Estimates from a network trained on simulations for known or invented materials (not simulated directly).

[ML-r²SCAN] Sr2P6O17 in Fd-3m: static dielectric constant = 6.6
[ML-r²SCANh] Ca7Se4O19 in C2/m: static dielectric constant = 16.9
[ML-r²SCAN+U and HSE06] La2WO6 in P321: static dielectric constant = 24.5
[ML-r²SCAN] C18H16O4S2 in P-1: static dielectric constant = 3.95
[ML-r²SCAN] CuHg2AlTe4 in P-1: static dielectric constant = 16.9
[ML-r²SCAN+U and HSE06] Sr2W3O10 in C2/m: static dielectric constant = 39.7
[ML-r²SCAN+U and HSE06] BaSi4O9 in P321: static dielectric constant = 8.5
[ML-r²SCAN+U and HSE06] ZrVO4 in C2/m: static dielectric constant = 15.9
[ML-r²SCAN] BaCaPO5 in P3121: static dielectric constant = 9.4
[ML-HSEsol] Ca2AsCl in Pm: static dielectric constant = 12.3
[ML-r²SCAN] ordered In0.25Al1.75O3 in P-1: static dielectric constant = 9.6
[ML-HSEsol] CsTlTe in Pnma: static dielectric constant = 12.8
[ML-r²SCAN] barium pyroborate in P-1: static dielectric constant = 8.6
[ML-r²SCAN] SrCa3F8 in P2/c: static dielectric constant = 7.9
[ML-r²SCAN and r²SCAN+rVV10] MgCaSe2 in R3m: static dielectric constant = 9.6
[ML-PBEsol] Ni(O2)5 in R-3: static dielectric constant = 8.0
[ML-r²SCAN+U and HSE06] CaMg14FeO16 in Pmmm: static dielectric constant = 12.2
[ML-r²SCAN+rVV10 and HSE06] SrCaZrTe4 in P41212: static dielectric constant = 16.9
[ML-r²SCAN] Sr4MgSi2N6 in Fddd: static dielectric constant = 18.0
[ML-r²SCAN] TiZrSi2O8 in I-4m2: static dielectric constant = 17.9
[ML-r²SCAN] Ba2SrLu3Ag3Se9 in P63/mmc: static dielectric constant = 15.7
[ML-r²SCAN] Gd2In4Sb2WO19 in Cmmm: static dielectric constant = 18.3
[ML-r²SCAN] Ca3Ge3B8O20 in Cmm2: static dielectric constant = 9.2
[ML-r²SCAN+U+rVV10 and HSE06] cesium tetrachlorocuprate(II) in Pnma: static dielectric constant = 6.17